Estimates for ideal, clean interfaces

formula & functional & remark & work of separation [J/m²] \\
\hline
Cmmm BiTi8O7(010) on P63/mmc LiO(0001) & estimated r2SCAN+rVV10 & this method failed a lab check: work of separation & 0.95 \\
tetragonal YSi2(103)/α-Ti3AlC2(0001) interface & estimated r2SCAN+rVV10 & - & 3.58 \\
hexagonal Co(0001)/NaCl-type InTe(111) interface & estimated r2SCAN+rVV10 & - & 1.71 \\
α-Th(100)/orthorhombic IrSi(011) interface & estimated r2SCAN+rVV10 & - & 3.71 \\
B2 NdCd(100)/tetragonal Si3Ge(110) [diamond structure (100)] interface & estimated r2SCAN+rVV10 & this method failed a lab check: work of separation & 3.31 \\
P63/mmc Ti(10-10) on Fm-3m Co2FeSi(110) & estimated r2SCAN+rVV10 & - & 4.85 \\
cubic Ba3SnO(111)/tetragonal CaMoO4(112) interface & estimated r2SCAN+rVV10 & this method failed a lab check: work of separation & 1.11 \\
TaN(10-10) [P-62m]/rhombohedral Ba3As2O8(0001) interface & estimated r2SCAN+rVV10 & this method failed a lab check: work of separation & 2.08 \\
L12 TmIn3(100)/low-BaSi2O5(100) interface & estimated r2SCAN+rVV10 & this method failed a lab check: work of separation & 0.71 \\
Al(001)/LaAlO3(10−14) interface & estimated r2SCAN+rVV10 & this method failed a lab check: a work of adhesion's change between two substrates & 1.27 \\
hexagonal LiPd(0001)/cubic Laves phase MgCu2(110) interface & estimated r2SCAN+rVV10 & - & 2.9 \\
antifluorite Ir2P(100)/hexagonal BaAgP(10-10) interface & estimated r2SCAN+rVV10 & this method failed a lab check: work of separation & 2.58 \\